Task: estimate the ML-r2SCAN with HSE06 band edges result for Zn_Sn in Mg2SnGeN4 in Pmn2_1, orthorhombic (remark: further charges may be stable).
Answer: trap level Et − Ev (−/0) 1.0 eV

Q: What does ML-DFT-HSE06 give for V_Te in Mg3Sc6Ge2Te14 in C2/m, monoclinic (remark: further charges may be stable)?
A: The trap level Et − Ev (−/0) is 1.2 eV.

Q: What does ML-r2SCAN with HSE06 band edges give for Ga on Ti's site in SrMg3TiN4 in I41/a (remark: further charges may be stable)?
A: The trap level Et − Ev (−/0) is 0.7 eV.

Q: What does ML-r2SCAN with HSE06 band edges give for N_O in NaLi3SiO4 in I4_1/a, tetragonal (remark: further charges may be stable)?
A: The trap level Et − Ev (−/0) is 3.2 eV.

Task: estimate the ML-r2SCAN with HSE06 band edges result for C on S's site in Be2TeS in I-42d (remark: further charges may be stable).
Answer: trap level Et − Ev (−/0) 0.5 eV

Task: estimate the ML-r2SCAN with HSE06 band edges result for Mg_Ga in Sr3Ga3SbSi2O14 in P321, trigonal (remark: further charges may be stable).
Answer: trap level Et − Ev (−/0) 1.7 eV

Task: estimate the ML-r2SCAN with HSE06 band edges result for Mg_Ge in Mg2Ge2O7 in P-1, triclinic (remark: further charges may be stable).
Answer: trap level Et − Ev (−/0) 1.7 eV

Q: What does ML-DFT-HSE06 give for C_N in Y5ScN6 in C2/m, monoclinic (remark: further charges may be stable)?
A: The trap level Et − Ev (−/0) is 0.7 eV.